Within ML-r2SCAN+rVV10, Tl₂CeBiSe₄ [P2/m, No. 10] is found to have an electron effective mass of 0.258 electron masses.
Within ML-r2SCAN meta-GGA, Ba₂SeO₅ [C2/c, No. 15] is found to have an electron effective mass of 0.64 electron masses.
Cu₂Pd₂O₃ [I4₁/amd, No. 141] was studied in ML-r2SCAN+U, where its electron effective mass equals 1.58 electron masses.
C₇H₃FN₄ [P2₁/c, No. 14] was studied in ML-r2SCAN+rVV10, where its electron effective mass equals 5.5 electron masses.
V4CoBiP2O18 [P-3] was studied in ML-r2SCAN+U, where its electron effective mass equals 11.3 electron masses.
SrZn4O5 [P-1] was studied in ML-r2SCAN meta-GGA, where its electron effective mass equals 0.29 electron masses.
Within ML-r2SCAN meta-GGA, AgGa2O2(VO4) [C2/c] is found to have an electron effective mass of 3.5 electron masses.
ZrV₃O₈ [Cc, No. 9] was studied in ML-r2SCAN+U, where its electron effective mass equals 4.5 electron masses.
Al₃NF₅ [Cmmm, No. 65] was studied in ML-r2SCAN+U, where its electron effective mass equals 0.78 electron masses.
BaYSi₄N₇ [P6₃mc, No. 186] was studied in ML-r2SCAN meta-GGA, where its electron effective mass equals 0.52 electron masses.
Within ML-r2SCAN meta-GGA, Ag₂Zr(PO₄)₂ [P3̄, No. 147] is found to have an electron effective mass of 0.67 electron masses.
Bi₂Si₂O₇ [C2/m, No. 12] was studied in ML-r2SCAN meta-GGA, where its electron effective mass equals 0.57 electron masses.
Within ML-r2SCAN meta-GGA, ZnTa₂S₆ [Pbcn, No. 60] is found to have an electron effective mass of 1.02 electron masses.
Within ML-r2SCAN+rVV10, RbCuAsI₆ [C2, No. 5] is found to have an electron effective mass of 4.6 electron masses.
Within ML-r2SCAN+rVV10, PaSbS₄ [C2/m, No. 12] is found to have an electron effective mass of 3.5 electron masses.
MgSc₂O₄ [Imma, No. 74] was studied in ML-r2SCAN+rVV10, without spin-orbit coupling, over all directions, where its electron effective mass equals 1.04 electron masses.
Within ML-r2SCAN+rVV10, Rb₃TlBr₄ [Pmmm, No. 47] is found to have an electron effective mass of 0.56 electron masses.
Within ML-r2SCAN+U, Mn₂Cr(PO₄)₃ [C2/c, No. 15] is found to have an electron effective mass of 1.92 electron masses.
Within ML-r2SCAN+rVV10, Hf2TiSe9S7 [Cmcm] is found to have an electron effective mass of 0.95 electron masses.
Within ML-r2SCAN+rVV10, InSb₂As₃S₉ [Pnma, No. 62] is found to have an electron effective mass of 0.60 electron masses.
FrLiMgS₂ [I4̄m2, No. 119] was studied in ML-r2SCAN+rVV10, where its electron effective mass equals 0.31 electron masses.
Within ML-r2SCAN+rVV10, P₆Pb₂₄Se₁₃S₂₆ [P3m1, No. 156] is found to have an electron effective mass of 0.42 electron masses.
C₈H₁₄O₁₀ [P2₁/c, No. 14] was studied in ML-r2SCAN meta-GGA, where its electron effective mass equals 6.4 electron masses.
Within ML-r2SCAN+rVV10, ZrSb₂O₆F₂ [P3̄m1, No. 164] is found to have an electron effective mass of 0.52 electron masses.